ML-r2SCAN predicts that Mn2Sn2P2Se11 (C2/m) has a stiffness coefficient c44 of 12.9 GPa.

ML-r2SCAN gives KSc3Sb2W2O16 (P2/c) a magnetic moment per atom of 0.000 μB per atom.